Values estimated by a neural network for possibly hypothetical materials (not simulated directly)

With ML-r2SCAN, we obtain for YSc2B6 in P6/mmm a hyperbolic bandwidth of 0.000 eV.
Calculations on CaNiZn3 in I4mm with ML-r2SCAN yield a hyperbolic bandwidth of 0.000 eV.
Calculations on La5Nb5Al5Cu4Pd6 in I-4m2 with ML-r2SCAN yield a hyperbolic bandwidth of 0.000 eV.
Calculations on Ca2Pt6ZnGe in R-3m with ML-r2SCAN yield a hyperbolic bandwidth of 0.000 eV.
Calculations on Mo2PtSi3 in Fmmm with ML-r2SCAN yield a hyperbolic bandwidth of 0.000 eV.
With ML-r2SCAN, we obtain for SrCu2Ge2 in I4/mmm a hyperbolic bandwidth of 0.000 eV.
With ML-r2SCAN, we obtain for NbRh2Au in P4/mmm a hyperbolic bandwidth of 0.000 eV.
Calculations on Sc2YSe4 in Cmce with ML-r2SCAN+rVV10 yield a hyperbolic bandwidth of 0.190 eV.